Machine-learning estimates, not calculations

crystal	space group	system	theory	remark	charge-state transition level (0/-1) referenced to the VBM [eV]
HfO2	Pca21	Zr on Hf's site next to interstitial Mn	ML-predicted HSE06	shallow levels aren't counted	4.55